Approximate values from a learned model for known or invented materials (not calculations)

Formula & Symmetry & System & Theory & Remark & Result \\
\hline
Pmc21 ScAlN2(100) [wurtzite (11-20)]/Fm-3m calcium oxide (100) & - & - & ML-r²SCAN+rVV10 & this method failed a lab check & work of separation W_sep 1.23 J m-2 \\
P-3m1 TiSe2(0001) on Cmcm HfSi2(010) & - & - & ML-r²SCAN+rVV10 & this method failed a lab check & work of separation W_sep 1.74 J m-2 \\
NaCd2InS4 & Pccn, No. 56 & - & ML-r²SCAN+rVV10 & - & G 12.2 GPa \\
C16H14Br6O & P-1, No. 2 & - & ML-r²SCAN+rVV10 & - & E_form -0.05 eV per atom \\
Rb2ScPuO6 & Fm-3m, No. 225 & - & ML-DFT (r2SCAN) & - & bulk modulus K 127 GPa \\
amorphous Fe55P34Ni6B5 & - & - & ML-DFT (r2SCAN) & a learned potential made the glass & ρ 6.49 g/cm^3 \\
Pd(001) on Ni2B(101) (CuAl2 structure) & - & - & ML-r²SCAN+rVV10 & this method failed a lab check & work of separation W_sep 4.10 J m-2 \\
Zr6Sb2N & C2/m & - & ML-DFT (r2SCAN) & - & predicted electronic band gap 0.00 eV \\
Sc4Ge3 & I-43d, No. 220 & scandium–germanium anti-site defect pair, charge: 0 & ML-DFT (r2SCAN) & - & energy cost of swapping two nearby atoms 5.59 eV \\
amorphous Se76S14Ba10 & - & - & ML-r²SCAN+rVV10 & a learned potential made the glass & Young's modulus 14.3 GPa \\
amorphous Ge28Ga27As16Se29 & - & - & ML-r²SCAN+rVV10 & a learned potential made the glass & Young's modulus 55 GPa \\
KZr2(PO4)3(11-20) surface & R-3c, No. 167 & from the bulk band edges & ML-DFT (r2SCAN) & - & ionization potential (IP) 8.33 eV \\
NiO & I-4m2 & (116) surface & ML-DFT (r2SCAN) & - & surface energy 1.25 J m-2 \\
F-43m boron phosphide (110)/P4/nmm lanthanum fluorosulfide (001) & - & - & ML-r²SCAN+rVV10 & this method failed a lab check & work of separation W_sep 0.61 J m-2 \\
BaTm2CoO5(100) surface & Pnma, No. 62 & from the bulk band edges & ML-hybrid DFT (HSE06) & 4f levels left out & ionization potential (IP) 4.66 eV \\
MgAl2N2(11-26) surface & R-3m, No. 166 & from the bulk band edges & ML-hybrid DFT (HSE06) & - & ionization potential (IP) 3.77 eV \\
Sm4O5 & I4/m, No. 87 & - & ML-DFT (PBEsol) & 4f levels left out & predicted electronic band gap 0.00 eV \\
Rb3Ag3As2 & R-3m, No. 166 & - & ML-r²SCAN+rVV10 & - & E_form -0.42 eV per atom \\
Gd3CuGeS7(11-22) surface & P63, No. 173 & - & ML-r²SCAN+rVV10 & - & surface energy 0.91 J m-2 \\
Cs7Au5H2 & Immm, No. 71 & - & ML-DFT (r2SCAN) & - & E_form -0.29 eV per atom \\
V7SbO20 & P4/n, No. 85 & - & ML-r²SCAN+rVV10 & - & E_form -2.37 eV per atom \\
titanium dioxide in contact with SiGe & - & - & ML-r²SCAN with hybrid band edges & a learned potential made the glass; this method failed a lab check & conduction band discontinuity (TiO2 relative to SiGe) 0.42 eV \\
Cs2CdSnTe4 & I-42m, No. 121 & neutral Va_Te, tellurium-rich environment & ML-r²SCAN+rVV10 & - & energy of formation 1.54 eV \\
Y3V2Ga3Si3Ge4 & Cmcm, No. 63 & - & ML-DFT (PBEsol) & - & resistivity ρ at 300 K 54 micro-ohm cm \\
La2WO6 & Pmn21, No. 31 & Zr_La & ML-hybrid DFT (HSE06) & further charges may be stable & (1+/0) donor level above the valence band 3.56 eV \\
Ti-terminated titanium aluminum carbide 312 (0001) with a ruthenium(0001) overlayer & - & - & ML-r²SCAN+rVV10 & this method failed a lab check & work of separation W_sep 5.64 J m-2 \\
Zr2Ni2InBi & I-42d, No. 122 & - & ML-DFT (r2SCAN) & without LO-TO splitting & highest Γ-point phonon frequency 228 1/cm \\
NaSc7TiSi9 & Cmcm, No. 63 & - & ML-DFT (r2SCAN) & - & G 62 GPa \\
TlPuVO6 & C2 & - & ML-DFT (r2SCAN) & - & hole effective mass 7.3 mₑ \\
La0.6Lu0.4O1.5 in contact with gallium nitride & - & - & ML-r²SCAN with hybrid band edges & a learned potential made the glass; this method failed a lab check & conduction band discontinuity (La0.6Lu0.4O1.5 relative to GaN) 1.61 eV \\
Ca2FeAlO5 & P21/m, No. 11 & - & ML-r²SCAN+U & - & G 73 GPa \\
Mg3Mn3Zn3Ni3O2 & Cmmm & - & ML-DFT (PBEsol) & - & bulk modulus K 128 GPa \\